# Learned estimates of DFT results for materials that may not exist

With ML-r²SCAN+U, we obtain for the Mn_Hf–Hf_Mn double antisite in HfMnF<sub>6</sub> in Fm-3m, no. 225 (charge: 0) a formation energy of a close antisite pair of 2.33 eV.
Calculations on the Ba_Ru–Ru_Ba double antisite in Ru<sub>4</sub>In<sub>6</sub>Ba<sub>3</sub>O<sub>22</sub> in P2/m, no. 10 (charge: 0) with ML-DFT (r2SCAN) yield a formation energy of a close antisite pair of 4.74 eV.
With ML-DFT (r2SCAN), we obtain for the Zn_Rb–Rb_Zn double antisite in ZnRb<sub>2</sub>O<sub>2</sub> in Ibam, no. 72 (charge: 0) a formation energy of a close antisite pair of 2.87 eV.
Calculations on Au and V on each other's sites in VFeAu in P4/nmm (charge: 0) with ML-DFT (r2SCAN) yield a formation energy of a close antisite pair of 1.06 eV.
With ML-DFT (r2SCAN), we obtain for the As_Se–Se_As double antisite in Ag<sub>3</sub>AsSe<sub>4</sub> in Pmn2<sub>1</sub>, no. 31 (charge: 0) a formation energy of a close antisite pair of 1.85 eV.
Calculations on the Ga_Au–Au_Ga double antisite in Au<sub>3</sub>Pt<sub>8</sub>Ag<sub>3</sub>Ga<sub>2</sub>Zr<sub>4</sub> in P2, no. 3 (charge: 0) with ML-DFT (r2SCAN) yield a formation energy of a close antisite pair of 0.11 eV.
With ML-r²SCAN+rVV10, we obtain for the Dy_Sc–Sc_Dy double antisite in ScDy<sub>2</sub>K<sub>3</sub>Te<sub>6</sub> in C2/m, no. 12 (charge: 0) a formation energy of a close antisite pair of -0.04 eV.
With ML-DFT (r2SCAN), we obtain for Ni and Po on each other's sites in Ni3Po in Pm-3m (charge: 0) a formation energy of a close antisite pair of 2.07 eV.
Calculations on Co and Ti on each other's sites in Ti3Co4 in I4/mmm (charge: 0) with ML-DFT (r2SCAN) yield a formation energy of a close antisite pair of 1.27 eV.
Calculations on the Pd_Pt–Pt_Pd double antisite in Pt<sub>8</sub>PdW<sub>2</sub> in C2/m, no. 12 (charge: 0) with ML-DFT (r2SCAN) yield a formation energy of a close antisite pair of -0.10 eV.
Calculations on the Au_Sn–Sn_Au double antisite in Sn<sub>3</sub>InAu<sub>4</sub>Ba<sub>2</sub> in P-4m2, no. 115 (charge: 0) with ML-DFT (r2SCAN) yield a formation energy of a close antisite pair of 0.24 eV.
With ML-DFT (r2SCAN), we obtain for the Cu_Pb–Pb_Cu double antisite in PbCu<sub>2</sub>S<sub>3</sub> in Imm2, no. 44 (charge: 0) a formation energy of a close antisite pair of 0.81 eV.
Calculations on Zn and Ag on each other's sites in Ca3Ag2Zn4 in C2/m (charge: 0) with ML-DFT (r2SCAN) yield a formation energy of a close antisite pair of 0.00 eV.
With ML-DFT (r2SCAN), we obtain for the Tm_Ru–Ru_Tm double antisite in pyrochlore Ru<sub>2</sub>Tm<sub>2</sub>O<sub>7</sub> (charge: 0) a formation energy of a close antisite pair of 3.04 eV.
Calculations on the Ga_Ti–Ti_Ga double antisite in GaTi<sub>3</sub> in Cm, no. 8 (charge: 0) with ML-DFT (r2SCAN) yield a formation energy of a close antisite pair of 1.02 eV.
Calculations on the O_Rb–Rb_O double antisite in U<sub>2</sub>RbO<sub>5</sub>F in P4/mmm, no. 123 (charge: 0) with ML-r²SCAN+U yield a formation energy of a close antisite pair of 5.76 eV.